Estimates, from a fitted model

Columns: ML-estimated dielectric constant; ML-estimated elastic modulus [GPa]; ML-estimated forbidden gap [electronvolts]; ML-estimated melting temperature T_m [K]; ML-estimated thermal conductivity [W/(m K)]
BeAlGeO4(OH) = 7.1 217 6.38 1520 6.5
Ti0.9Zr0.1CoSb = 29 194 0.95 1724 14.8
Rb3Bi2Cl9 = 12 19.8 3.02 848 0.375
CoKO3 = 8 42.6 1.29 846 2.76
NdHfTaO6 = 29 204 4.23 2413 2.58
Al3Cd2Sn2P7 = 11 98 2.05 1332 6.6
Tm2Lu3Ti2Sb3O19 = 19 200 3.39 1908 1.85
ZnTa2F12 = 5.9 44.9 7.06 618 1.43
NiTiNb2O8 = 25 210 2.53 1780 2.16
Ca2HfS4 = 17 71 2.55 1797 2.13
BaK3O2 = 10 21.2 1.50 983 9.9
In5SbC5 = 18 132 1.10 1150 12.8
Ni3MoO6 = 12 178 2.06 1700 4.49
monoclinic BaCuS2O6 [No. 15] = 7.3 48.3 3.08 967 1.88
PbSn0.6Ti0.4O3 = 690 133 3.26 1498 2.27
Na0.93Ag1.07MoO4 = 8 47.2 3.36 971 1.19
SbHO3 = 12 158 3.93 1171 8.7
hexagonal Eu5HO8 [No. 186] = 18 142 3.35 1941 3.61
Ti0.44Co0.56O2 = 23 159 1.42 1390 5.8
Ba2Hf3PdCl2O8 = 15 124 2.43 1961 2.12
CuSn(BO3)2 = 8 187 3.06 1497 8.0
YbGdCl6 = 7.3 36.7 4.03 942 1.24
Tl2Ni3O(SO4)3 = 7.9 86 3.92 1220 2.53
Sr3NdNb3S12 = 24 66 1.74 1421 0.74